# Machine-learning estimates for real and hypothetical materials (not calculations)

Task: estimate the ML-hybrid DFT (HSE06) result for a (1 0 0) slab of tetragonal LaVO4 (lanthanum vanadate) [I41/amd] (from the bulk band edges).
Answer: ionization potential (IP) 8.38 eV

Task: estimate the ML-hybrid DFT (HSE06) result for triclinic Na2Ag4P6O18·2H2O(1 1 3) [P-1] (from the bulk band edges).
Answer: ionization potential (IP) 7.11 eV

Q: What does ML-DFT (r2SCAN) give for orthorhombic Sr2Fe3O3Te2(0 1 0) [Pbam] (from the bulk band edges)?
A: The ionization potential (IP) is 3.53 eV.

Task: estimate the ML-hybrid DFT (HSE06) result for rhombohedral NiPtF6(10-11) [R-3] (from the bulk band edges).
Answer: ionization potential (IP) 9.96 eV

Q: What does ML-hybrid DFT (HSE06) give for orthorhombic Ag2TeS3(1 1 0) [Cmc21] (from the bulk band edges)?
A: The ionization potential (IP) is 6.07 eV.

Task: estimate the ML-DFT (r2SCAN) result for orthorhombic Y3AlS6(1 1 0) [Pnnm] (from the bulk band edges).
Answer: ionization potential (IP) 6.36 eV

Q: What does ML-DFT (r2SCAN) give for orthorhombic Lu2Zn2O5(1 1 0) [Pnnm] (from the bulk band edges)?
A: The ionization potential (IP) is 5.46 eV.

Task: estimate the ML-DFT (r2SCAN) result for trigonal Zn3HfTi2N6(11-20) [P3m1] (from the bulk band edges).
Answer: ionization potential (IP) 4.31 eV

Task: estimate the ML-DFT (r2SCAN) result for trigonal TlRaIO6(0001) [P312] (from the bulk band edges).
Answer: ionization potential (IP) 4.70 eV

Task: estimate the ML-r²SCAN+rVV10 result for trigonal Rb2HfAs2S6(2-1-11) [P-3] (from the bulk band edges).
Answer: ionization potential (IP) 5.37 eV

Q: What does ML-hybrid DFT (HSE06) give for trigonal BaCV2O8(0001) [P-3m1] (from the bulk band edges)?
A: The ionization potential (IP) is 6.38 eV.

Task: estimate the ML-DFT (r2SCAN) result for orthorhombic Lu2SnO5(1 0 1) [Pnma] (from the bulk band edges).
Answer: ionization potential (IP) 6.46 eV

Task: estimate the ML-DFT (r2SCAN) result for the (011) surface of Li2Ti(OH)6 [P21/c] (from the bulk band edges).
Answer: ionization potential (IP) 6.38 eV

Task: estimate the ML-r²SCAN+rVV10 result for antifluorite sodium telluride(3 3 1) (from the bulk band edges).
Answer: ionization potential (IP) 4.82 eV

Q: What does ML-DFT (r2SCAN) give for orthorhombic Na3Li3As2(0 1 7) [Immm] (from the bulk band edges)?
A: The ionization potential (IP) is 2.90 eV.

Task: estimate the ML-hybrid DFT (HSE06) result for the (111) surface of K5VO5 [Pbcm] (from the bulk band edges).
Answer: ionization potential (IP) 3.26 eV

Task: estimate the ML-hybrid DFT (HSE06) result for hexagonal InGaO3(10-12) [P63/mmc] (from the bulk band edges).
Answer: ionization potential (IP) 8.60 eV

Q: What does ML-r²SCAN+U give for tetragonal CaV4O9(0 0 1) [P4/n] (from the bulk band edges)?
A: The ionization potential (IP) is 4.27 eV.

Q: What does ML-hybrid DFT (HSE06) give for orthorhombic K2PtSe2(0 1 0) [Immm] (from the bulk band edges)?
A: The ionization potential (IP) is 5.49 eV.

Q: What does ML-hybrid DFT (HSE06) give for monoclinic Ca2P2S6(0 1 1) [P21/c] (from the bulk band edges)?
A: The ionization potential (IP) is 6.61 eV.

Q: What does ML-DFT (r2SCAN) give for hexagonal GdCuO2(10-11) [P63/mmc] (from the bulk band edges)?
A: The ionization potential (IP) is 3.60 eV.

Task: estimate the ML-hybrid DFT (HSE06) result for rhombohedral Zn3SO6(01-12) [R-3] (from the bulk band edges).
Answer: ionization potential (IP) 7.67 eV

Q: What does ML-r²SCAN+rVV10 give for a (0 0 1) slab of monoclinic TaBr4 (tantalum tetrabromide) [C2/m] (from the bulk band edges)?
A: The ionization potential (IP) is 6.14 eV.

Q: What does ML-r²SCAN+U give for tetragonal FrMgNiF6(0 0 1) [P4/n] (from the bulk band edges)?
A: The ionization potential (IP) is 6.65 eV.